Compound; Symmetry; Method; Result
Pnma SnS(100) on F-43m GaP(110); -; ML-r²SCAN+rVV10 with HSE06 band edges; conduction offset (film less substrate) -0.71 eV
Mn₈GaAsP; P4/mmm; ML-r2SCAN; reflectance (633 nm) 52.4 %
Cs2Cr4CdAg5Se16; F-43m; ML-r2SCAN; bulk over shear modulus 3.22
Sc2InNi2; I4/mmm; ML-r2SCAN; elastic constant (C44) 54.2 GPa
CaTl₂CoF₆; P2₁/c; ML-r²SCAN+U; log moment slope with log volume 0.01
Cu₂(OH)₃I; P2₁/c; ML-r²SCAN shifted to the HSE06 gap; refractive index at 589 nm 2.09
SrInSe2; P1; ML-r²SCAN+rVV10 shifted to the HSE06 gap; onset of direct absorption at 10 per μm 2.48 eV
IrF₃(112̄0) covered by HfRu(110); -; ML-r²SCAN+rVV10; interface dipole -2.51 eV
Er₃Ni₆Al₂; Im3̄m; ML-r2SCAN; elastic constant (C12) 84 GPa
ZnSbAsF₁₂; P1̄; ML-r²SCAN+rVV10 shifted to the HSE06 gap; Abbe number 81
Cs₈Hf₃CO₁₂; P6₃/mmc; ML-r2SCAN; vibrational free energy (1000 K) -361 meV/atom
K₃Mg₂Cl₇; I4/mmm; ML-r²SCAN+rVV10 and r²SCAN; electron polaron binding 116 meV